K3GaGe2O7 (C2/c), (010) surface, from the bulk band edges; ML-r2SCAN meta-GGA; valence band maximum below the vacuum level 4.65 eV
Ge–amorphous Zr$_{0.7}$Mg$_{0.3}$O$_{1.7}$ interface; ML-r²SCAN with hybrid band edges (remark: a learned potential made the glass; this method failed a lab check); electron injection barrier 2.43 eV
β-Al$_{1.25}$In$_{0.25}$Ga$_{0.5}$O$_{3}$/β-Al$_{0.75}$Ga$_{1.25}$O$_{3}$ heterojunction, strained to β-AlGaO$_{3}$ (−201); an ML model of a dielectric-dependent hybrid with spin–orbit coupling (remark: this method failed a lab check); conduction band lineup (second layer measured from the first layer) -0.14 eV
Al2 Au1 La1 O8 (C2, monoclinic); ML-r²SCAN+U; estimated energy gap 1.60 eV